Machine-learning estimates for real and hypothetical materials (not simulated directly).

Compound; Space group; Case; Functional; Remark; Result
nickel; P6_3/mmc; dilute Si solute; ML-r2SCAN meta-GGA; -; heat of solution ΔH_sol from the pure element -1.51 eV
amorphous SiO2/HfO2 gate stack with 50% Al–50% Mg oxide dipole layer; -; -; ML-r2SCAN meta-GGA; "a learned potential made the glass; this method failed a lab check; the HfO2 is largely crystalline"; change in threshold voltage -0.129 V
Si channel with an amorphous Al0.7Si0.3O1.65 dielectric; -; -; ML-r2SCAN with hybrid band edges; "a learned potential made the glass; this method failed a lab check"; CBO (barrier for electrons) 1.86 eV
Ca2NiSi (calcium nickel silicide); Amm2; -; ML-r2SCAN meta-GGA; -; bulk modulus 48.5 GPa